At the ML-r2SCAN+rVV10 level, SiGeBTiOx glass (Si:Ge:B:Ti = 48:24:20:8) (remark: a learned potential made the glass) shows an elastic modulus of 48.6 GPa.
According to ML-r2SCAN+rVV10 and HSE06, lithium cadmium tin telluride (Li₂CdSnTe₄) (space group No. 31) has a high-frequency relative permittivity of 6.43.
According to ML-DFT (r2SCAN), Sc4In2Si15Ni9 (space group P2/m) has an estimated E_gap of 0.00 eV.
At the ML-hybrid DFT (HSE06) level, interstitial Si in Sr2SiO4 (space group Pnma) (remark: further charges may be stable) shows a charge-state transition level (-1/0) referenced to the VBM of 4.84 eV.
According to ML-DFT (r2SCAN), VIn₂Cr intermetallic (space group No. 216) has a plasma energy of 3.27 eV.
According to ML-DFT (r2SCAN), Mg2TaSb7O16 (space group P1) has an E_f of -1.86 eV/atom.
At the ML-r2SCAN+rVV10 level, PaAtBr2 (space group Ama2) shows an E_f of -1.33 eV/atom.
According to ML-hybrid DFT (HSE06), ScMg₃Cu₈ intermetallic (space group No. 160) has an estimated E_gap of 0.00 eV.
According to ML-r2SCAN with HSE06 band edges, Zr5Si3 on 3C-SiC(110) (remark: this method failed a lab check) has an n-type Schottky barrier height of 0.48 eV.
According to ML-DFT (r2SCAN), Mn₉ZnPd₂₁Pt₂Au (space group No. 189) has an estimated E_gap of 0.00 eV.
According to ML-hybrid DFT (HSE06), Ta₂V₂Ga₂Ir₄O₂₁ (space group No. 82) has an estimated E_gap of 0.84 eV.
According to ML-DFT (r2SCAN), the (110) surface plane of Sc₃ZrC₃O (space group No. 221) has a work function of 3.26 eV.
At the ML-DFT (r2SCAN) level, Zr3In on CdTe(001) shows an interface energy per unit area of 0.00 J m⁻².
At the ML model of the study of adsorption in HSE06 (starting from r2SCAN's structures) level, the (010) surface plane of ordered Hf₀.₅Zr₀.₅O₂ (space group No. 13) shows an energy of adsorption of CO from the Heyd–Scuseria–Ernzerhof (HSE06) functional of -0.41 eV.
According to ML-DFT (r2SCAN), Ca2Mg3Cd2Au2Br2 (space group Immm) (remark: without LO-TO splitting) has a highest-frequency Γ mode without LO–TO splitting of 263 1/cm.
According to ML-DFT (r2SCAN), strontium tin bromide (Sr₃SnBr₂) (space group No. 71) has an estimated E_gap of 0.04 eV.
At the ML-DFT (r2SCAN) level, tantalum trialuminide on top of 4H-SiC(000-1) shows an interface energy per unit area of 1.73 J m⁻².
According to ML-r2SCAN+rVV10, OsSe₂Cl₁₂ (space group No. 43) has an effective mass of electrons of 15.4 m_0.
At the ML-DFT (r2SCAN) level, tantalum trialuminide on top of aluminum nitride (000-1) shows an interface energy per unit area of 1.88 J m⁻².
According to ML-hybrid DFT (HSE06), the (001) surface plane of Ag₂CuPSe₄ (space group No. 31) (from the bulk band edges) has an E_vac − E_VBM of 5.35 eV.
According to ML-DFT (r2SCAN), Ru2BeO (space group P3m1) has a G of 117 GPa.
According to ML-DFT (r2SCAN), Ca₃Si₃Se₈(SeH)₂ (space group No. 2) has a hole effective mass mh* of 2.01 m_0.
At the ML-r2SCAN+rVV10 with HSE06 band edges level, ruthenium(0001) bonded to calcium fluoride (110) (fluorite structure) shows an n-type Schottky barrier height of 4.32 eV.
At the ML-DD-r2SCANH with spin-orbit coupling level, BVTeO₆ (space group No. 31) shows an estimated E_gap of 4.34 eV.